compound, symmetry, functional, remark, ω_max(Γ) [cm^-1]
Nb2Rh, I4/mmm, ML-r²SCAN, without LO-TO splitting, 236